Estimates for ideal, clean interfaces

* chalcopyrite MgGeP2(100)/NaCl-type LiI(110) stack: surrogate r²SCAN+rVV10 work per unit area to separate the interface into two free surfaces 0.45 J/m²
* Pnma YCrO3(100) on P4/nmm BiOF(001): surrogate r²SCAN+rVV10 work per unit area to separate the interface into two free surfaces 1.04 J/m²
* face-centered cubic Au(111)/cubic BaO(100) stack: surrogate r²SCAN+rVV10 (remark: this method failed a lab check: work of separation) work per unit area to separate the interface into two free surfaces 0.75 J/m²
* face-centered cubic Pd(111)/monoclinic Ba2TiO4(001) stack: surrogate r²SCAN+rVV10 (remark: this method failed a lab check: work of separation) work per unit area to separate the interface into two free surfaces 0.94 J/m²
* tetragonal Zr3Te(100)/cubic BaMoO3(100) stack: surrogate r²SCAN+rVV10 work per unit area to separate the interface into two free surfaces 3.04 J/m²
* cubic Ge(100)/monoclinic Cu2SiSe3(010) stack: surrogate r²SCAN+rVV10 work per unit area to separate the interface into two free surfaces 0.86 J/m²
* R3m NiS(11-20) on P63/mmc Ta2GaC(0001): surrogate r²SCAN+rVV10 work per unit area to separate the interface into two free surfaces 4.02 J/m²
* hexagonal Ta4AlC3(0001)/body-centered cubic W(100) stack: surrogate r²SCAN+rVV10 work per unit area to separate the interface into two free surfaces 5.33 J/m²